Approximate values from a learned model for known or invented materials (not calculations)

Q: What does ML-r²SCAN give for RaRhIrO6 in P312, No. 149?
A: The resistivity ρ at 300 K is 127 μΩ cm.

Q: What does ML-HSE06 give for ZnGa4As4S in Cm, No. 8?
A: The predicted VBM–CBM gap is 1.6 eV.